1. Au6Ir4Cu7Mg4 (space group C2/m, monoclinic): ML-r²SCAN E_coh 4.12 eV atom⁻¹